Estimates, from a fitted model

Table. ML-estimated elastic constant C13 [GPa].
Ni0.5Sc0.5Si is 71
B2Rh is 190
PrNi₃Si₂ is 88
La₆ZnC₃Cl₄ is 37.9
Er₃GaH₁₀O₁₁ is 48.7
CdGa2S3.97Se0.03 is 36.7
Sr(LiO)₂ is 42.6
Tb₀.₂₅Sm₀.₇₅ is 24.1
Ti₃Sn is 66
nickel(II) hydride is 116
GdAlS₃ is 57
ScCd₅ is 50
YFeF₅ is 59
Ca₄Ta₂O₉ is 72
TiMoAlC is 110
SnBi₃.₉₆Sb₀.₀₄Te₇ is 25.9